Rough figures, taken from calculations and perturbed at random

Task: estimate the approximate hybrid DFT (HSE06) result for the Sn_In–N_P complex in ZB indium phosphide.
Answer: binding energy (positive if they attract) (between neutral defects) -0.04 eV

Q: What does approximate hybrid DFT (HSE06) give for the V_O–La_Zr complex in ZrSiO4 (zirconium silicate) (space group I41/amd, #141)?
A: The binding energy (positive if they attract) (between neutral defects) is 3.66 eV.

Q: What does approximate hybrid DFT (HSE06) give for the V_O–S_O complex in monoclinic gallium oxide (remark: S_O–v_O(+6) may not be converged; the host may rearrange around S_O–v_O(+6); S_O(+4) may not be converged; the host may rearrange around S_O(+4))?
A: The binding energy (positive if they attract) (Fermi level at the host's own trapped hole's level) is -1.79 eV.

Task: estimate the approximate hybrid DFT (HSE06) result for the O_F–O_F complex in cubic calcium fluoride (remark: the host may rearrange around O_F(+1)).
Answer: binding energy (positive if they attract) (O_F(+1) + O_F(+1) → O_F–O_F(+2)) 3.76 eV

Task: estimate the approximate hybrid DFT (HSE06) result for the O_N–O_N complex in sinoite (disilicon dinitride oxide) (remark: the host may rearrange around O_N–O_N(0)).
Answer: binding energy (positive if they attract) (O_N(-1) + O_N(+1) → O_N–O_N(0)) 1.88 eV

Task: estimate the approximate DFT (r2SCAN) result for migration of the Li_Cd–V_Cd pair in zinc-blende cadmium telluride (-3 charge state) (remark: The guest and the vacancy have formal charges of one sign, so they may repel, and be kept together only by the definition).
Answer: migration barrier (in all three dimensions) 0.9 eV

Q: What does approximate DFT (r2SCAN) give for Br migration by the interstitial mechanism in GaAs (space group F-43m) (zinc-blende, charge -1)?
A: The migration barrier (in all three dimensions) is 1.04 eV.

Task: estimate the approximate hybrid DFT (HSE06) result for Al on B's site next to O on N's site in h-BN (space group P63/mmc).
Answer: binding energy (positive if they attract) (between neutral defects) 2.87 eV

Q: What does approximate hybrid DFT (HSE06) give for the F_i–Mg_Zr complex in monoclinic zirconia (space group P21/c, #14) (remark: Mg_Zr–F_i can rearrange into a lower defect; F_i can rearrange into a lower defect)?
A: The binding energy (positive if they attract) (Mg_Zr(-2) + F_i(-1) → Mg_Zr–F_i(-3)) is 0 eV.

Q: What does approximate hybrid DFT (HSE06) give for the Sr_Hf–C_O complex in HfO2 (hafnium oxide) (space group Pca21, #29)?
A: The binding energy (positive if they attract) (C_O(+3) + Sr_Hf(-2) → C_O–Sr_Hf(+1)) is 2.07 eV.

Q: What does approximate DFT (r2SCAN) give for Be migration by the vacancy mechanism in Al2O3 (space group R-3c) (corundum, on Al's site, paired with a vacancy of Al, charge -4) (remark: The guest and the vacancy have formal charges of one sign, so they may repel, and be kept together only by the definition)?
A: The migration barrier (within the (0 0 1) plane) is 2.27 eV.

Q: What does approximate DFT (r2SCAN) give for interstitial hydrogen diffusion in orthorhombic yttrium fluoride (-1 charge state)?
A: The migration barrier (in all three dimensions) is 0.86 eV.